A fitted model's guesses for real and hypothetical materials (not simulated directly):

[ML-r²SCAN] non-crystalline Ta–B–O (18.6 at.% Ta, 14 at.% B and 67.4 at.% O) (remark: a learned potential made the glass): static dielectric constant = 11.8
[ML-r²SCAN] non-crystalline P–Si–Mg–O (19.7 at.% P, 6.7 at.% Si, 5.4 at.% Mg and 68.2 at.% O) (remark: a learned potential made the glass): static dielectric constant = 4.76
[ML-r²SCAN] non-crystalline AsSbTeSe (atomic ratio As:Sb:Te:Se = 14:24:11:51) (remark: a learned potential made the glass): static dielectric constant = 23.8
[ML-r²SCAN] non-crystalline Hf–Si–Al–O (28.2 at.% Hf, 4 at.% Si, 1.3 at.% Al and 66.4 at.% O) (remark: a learned potential made the glass): static dielectric constant = 16.4
[ML-r²SCAN] non-crystalline SnAsTeS (atomic ratio Sn:As:Te:S = 8:19:32:41) (remark: a learned potential made the glass): static dielectric constant = 17.6
[ML-r²SCAN] non-crystalline Al–Si–B–O–N (22.8 at.% Al, 9.6 at.% Si, 7.6 at.% B, 50.4 at.% O and 9.6 at.% N) (remark: a learned potential made the glass): static dielectric constant = 6.90
[ML-r²SCAN] non-crystalline GeSiAs (atomic ratio Ge:Si:As = 29:47:24) (remark: a learned potential made the glass): static dielectric constant = 16.4
[ML-r²SCAN] non-crystalline In–Sn–Si–O (20.6 at.% In, 10.7 at.% Sn, 5.5 at.% Si and 63.2 at.% O) (remark: a learned potential made the glass): static dielectric constant = 13.9